A fitted model's guesses for materials that may not exist (not calculations):

We ran ML-r²SCAN on Au1 N1 Zr2 (space group Cmcm) and found that its ΔE_f is -1.29 eV/atom.

We ran ML-r²SCAN on Mn1 Pt6 Ti5 (space group Immm) and found that its ΔE_f is -0.94 eV/atom.

We ran ML-r²SCAN on Sc7InAs8O24 (space group C2221) and found that its ΔE_f is -2.44 eV/atom.

When Ac2ZnO4 (space group P-1) is calculated with ML-B3LYP, the ΔE_f is -2.97 eV/atom.